Surrogate-model predictions

Within ML-HSE06, carbon incorporated on the oxygen sublattice paired with the vanadium interstitial in hexagonal La₂O₃ [P3̄m1] is found to have a binding energy Eb (neutral pair from neutral constituents, isolated defects minus complex) of 2.75 eV.
A single Y atom replacing Ge with the La-on-Ge substitution as its nearest neighbour in rutile GeO2 was studied in estimated HSE06, where its binding energy (positive if they attract) (Fermi level at the valence band's top) equals 0.84 eV.
Within estimated HSE06, a nearest-neighbor pair of a Na_i interstitial and Na replacing a Si atom in alpha-quartz SiO2 [P3221] is found to have a binding energy in the neutral charge state of 7.75 eV.
Within ML-HSE06, silicon substituting for zinc beside substitutional carbon on the zinc sublattice in zincite (ZnO) is found to have a charge-neutral pair binding energy of 0.89 eV.
Within ML-HSE06, Ba on the In sublattice paired with the N_O substitutional defect at nearest-neighbour distance in InGaZnO4 [P2/m] (an ordered alloy) is found to have a binding energy for all-neutral constituents of 0.5 eV.
Within ML-predicted HSE06, Sb in place of one In atom next to Si on the In site in zinc-blende InP [F-43m] is found to have a neutral binding energy of -0.06 eV.
The C_N-Na_B pair in bulk hexagonal BN was studied in surrogate HSE06, where its stabilization energy of the pair in C_N(+1) + Na_B(0) + h⁺ → C_N–Na_B(+2) equals 3.76 eV.
Within ML-predicted HSE06, oxygen substituting for germanium beside indium replacing a germanium atom in diamond-cubic Ge [Fd-3m] is found to have a binding energy (positive if they attract) (In_Ge(-1) + O_Ge(+1) → In_Ge–O_Ge(0)) of 1.41 eV.
Within surrogate HSE06, a complex of substitutional O on the N sublattice and Sr replacing an Al atom in wurtzite AlN is found to have an energy gain upon O_N(+1) + Sr_Al(+1) → O_N–Sr_Al(+2) of 0.56 eV.
A N atom at an interstitial site beside Y at a Hf site in monoclinic HfO2 [P21/c] was studied in ML-HSE06, where its pair binding energy for a Fermi level at the conduction band's bottom equals -0.35 eV.
Within ML-estimated HSE06, a W atom occupying a Sn site beside Mg at a Sn site in alpha-SnO [P4/nmm] is found to have a binding energy (positive if they attract) (Mg_Sn(-2) + W_Sn(+2) → Mg_Sn–W_Sn(0)) of 1.14 eV.
Within ML-HSE06, Fe on the Ga sublattice directly beside the Ca_In substitutional defect in CuAu-type InGaAs2 (an ordered alloy) is found to have an association energy for Ca_In(-1) + Fe_Ga(0) + h⁺ → Ca_In–Fe_Ga(0) of 0.17 eV.